Machine-learning estimates, not calculations

polar orthorhombic HfO2 (Pca21), substitutional W on the Hf site in the first coordination shell of one K atom in place of a host Hf atom
functional: estimated HSE06
fixed-charge binding energy for K_Hf(-3) + W_Hf(-5) → K_Hf–W_Hf(-8): -1.4 eV

3C-SiC, complex of Al at a C site and substitutional P on the C sublattice
functional: ML-estimated HSE06
binding energy of the neutral pair: 1.28 eV

diamond-cubic Ge (Fd-3m), complex of magnesium on the germanium site and phosphorus at a germanium site
functional: ML-HSE06
E_B (neutral): 1.84 eV

beta-Ga2O3, N at an interstitial site and Zr occupying one Ga site on neighbouring sites
functional: ML-predicted HSE06
binding energy (positive if they attract) (Zr_Ga(+1) + N_i(-1) → Zr_Ga–N_i(0)): 1.06 eV

anatase TiO2 (I41/amd), nearest-neighbour configuration of the Cu interstitial and the Ga-on-O substitution
functional: ML-estimated HSE06
pair binding energy (Ga_O(+5) + Cu_i(+2) → Ga_O–Cu_i(+7)): -0.84 eV

tetragonal SrTiO3, Fe on Sr's site next to Zr on Ti's site
functional: surrogate HSE06
binding energy in the neutral charge state: 0 eV

sapphire (Al2O3), Lu_Al-Ni_i pair
functional: ML-estimated HSE06
binding energy associated with Lu_Al(0) + Ni_i(+1) → Lu_Al–Ni_i(+1): 0.19 eV

zinc-blende GaAs, one O atom in an interstitial position as a nearest neighbour of the Ag_Ga substitutional defect
functional: ML-predicted HSE06
pair binding energy (Ag_Ga(0) + O_i(0) → Ag_Ga–O_i(0)): 0.19 eV

diamond, H atom at an interstitial site beside a Fe atom at an interstitial site
functional: ML-HSE06
binding energy (positive if they attract) (Fe_i(+1) + H_i(0) → Fe_i–H_i(+1)): 1.93 eV

hafnon, HfSiO4, B_Si substitution paired with a manganese interstitial
functional: ML-HSE06
fixed-charge binding energy for B_Si(-1) + Mn_i(-1) → B_Si–Mn_i(-2): -0.1 eV

rhombohedral LaAlO3 (R-3c), complex of P at an Al site and a Na atom at an interstitial site
functional: ML-estimated HSE06
charge-conserving binding energy for P_Al(-1) + Na_i(+1) + e⁻ → P_Al–Na_i(-1): 0.59 eV

Si2N2O (Cmc21), nearest-neighbor pair of Ga on the N site and substitutional Al on the Si sublattice
functional: ML-estimated HSE06
binding energy associated with Al_Si(+1) + Ga_N(+3) → Al_Si–Ga_N(+4): 3.12 eV